Surrogate-model predictions

At the estimated r²SCAN+rVV10 level, TaSb2(10-1) on LaN(100) (remark: this method failed a lab check: work of separation) shows a work of separation W_sep of 1 J m⁻².
According to estimated r²SCAN+rVV10, Pm-3m BaMoO3(100) on Cmcm La3TaO7(001) (remark: this method failed a lab check: work of separation) has a work of separation W_sep of 1.8 J m⁻².
According to estimated r²SCAN+rVV10, Pmmn Cu3Al(100) on C2/m MgV2O6(10-1) (remark: this method failed a lab check: work of separation) has a work of separation W_sep of 1.1 J m⁻².
At the estimated r²SCAN+rVV10 level, the interface between Al(001) and GeO2(110) (rutile structure) (remark: this method failed a lab check: a work of adhesion's change between two substrates) shows a work of separation W_sep of 1.4 J m⁻².
According to estimated r²SCAN+rVV10, P63/mmc Tc(0001) on Fddd TiSi2(010) has a work of separation W_sep of 4.4 J m⁻².
According to estimated r²SCAN+rVV10, P42/mnm CrO2(100) on P4/mmm TiAl(110) has a work of separation W_sep of 3.6 J m⁻².
At the estimated r²SCAN+rVV10 level, LuIr2(111) on Ti2O3(11-20) shows a work of separation W_sep of 2.7 J m⁻².
At the estimated r²SCAN+rVV10 level, Cmc21 MoP2(021) on R-3m As(0001) shows a work of separation W_sep of 1.2 J m⁻².